Surrogate-model predictions

A vacant Zr site beside Mn substituting for Zr in Hf0.5Zr0.5O2 in hafnia's polar orthorhombic form, with Hf and Zr in alternate (001) planes was studied in ML-HSE06, where its neutral complex dissociation energy equals 0.63 eV.
Within ML-estimated HSE06, In replacing a Si atom paired with a Cl atom at an interstitial site in Si-I is found to have a binding energy in the neutral charge state of 1.66 eV.
Within ML-predicted HSE06, B on C's site next to H on C's site in diamond is found to have a Fermi-level-dependent binding energy at the valence band's top of 1.66 eV.
A Ge vacancy beside a Te atom occupying a Ge site in germanium was studied in ML-HSE06, where its neutral complex dissociation energy equals 3.06 eV.
A nearest-neighbor pair of an extra, interstitial Cr atom and In substituting for B in h-BN was studied in estimated HSE06, where its binding energy (positive if they attract) (In_B(0) + Cr_i(0) → In_B–Cr_i(0)) equals 2.11 eV.
Within ML-estimated HSE06, Zr on Al's site next to interstitial Be in alpha-Al2O3 (R-3c) is found to have a pair binding energy at total charge +3 of -0.75 eV.
As at a site normally held by Ga in the first coordination shell of the Al-on-Ga substitution in zinc-blende GaAs (F-43m) was studied in ML-estimated HSE06, where its pair binding energy (Al_Ga(0) + As_Ga(+1) → Al_Ga–As_Ga(+1)) equals 0.03 eV.
Within ML-predicted HSE06, a single Hf atom replacing Be in the first coordination shell of an empty O lattice site in wurtzite BeO is found to have a binding energy with the Fermi level at mid-gap of 1.93 eV.
Within ML-estimated HSE06, the P_N-K_i complex in wurtzite GaN (P63mc) is found to have a neutral complex dissociation energy of 0.18 eV.
Within surrogate HSE06, one O atom in an interstitial position and a single Co interstitial side by side in hexagonal La2O3 (P-3m1) is found to have an energy lowering upon pairing, Co_i(0) + O_i(-2) → Co_i–O_i(-2) of 0.44 eV.
Within ML-predicted HSE06, a single Mo atom replacing Sn and the Li_Sn substitutional defect side by side in litharge-type SnO is found to have a binding energy of the +1 complex of 0.58 eV.
One N atom in place of a host C atom in the first coordination shell of a single Lu atom replacing C in 4H-SiC was studied in ML-estimated HSE06, where its binding energy at E_F = mid-gap equals 0.64 eV.
Within ML-estimated HSE06, Nb on Si's site next to interstitial Be in alpha-quartz SiO2 (P3221) is found to have a binding energy, neutral complex from neutral partners of 1.12 eV.
Within ML-estimated HSE06, Na replacing a Si atom next to an Y atom occupying a Zr site in zircon, ZrSiO4 is found to have a neutral-state association energy of 1.47 eV.
Within estimated HSE06, As on Hf's site next to N on O's site in monoclinic HfO2 (P21/c) is found to have a fixed-charge binding energy (q = +5) of 0.25 eV.
S on O's site next to a vacancy of O in monoclinic ZrO2 was studied in surrogate HSE06, where its complex binding energy for total charge 0 equals 0.26 eV.